Task: estimate the ML-r2SCAN result for Ge2 Sn2 Y5 (Cmce, No. 64).
Answer: bare plasma frequency ω_pl 1.80 eV

Task: estimate the ML-r2SCAN result for a (1 0 1)-oriented La1 Pd1 Sc2 surface (P4/mmm, No. 123).
Answer: γ_surf 1.08 J/m2